crystal, symmetry, system, theory, remark, ΔEf of the defect at midgap under optimal growth conditions for its formation [eV]
Ta3N5, Cmcm, interstitial Si, "an ML model of the study of a defect (r2SCAN, against HSE06's band edges)", further charges may be stable, -0.2